Estimated by a model fitted to DFT

compound & symmetry & case & functional & remark & result \\
\hline
hexagonal GeO2 & - & W on Ge's site next to interstitial Ni & estimated HSE06 & shallow levels aren't counted & location of ε(0/-1) above the valence band edge 5.41 eV \\
monoclinic ZrO2 & P21/c & nearest-neighbor pair of an extra, interstitial K atom and W in place of one Zr atom & ML-estimated HSE06 & shallow levels aren't counted & transition level above valence band (-1/-2) 5.17 eV \\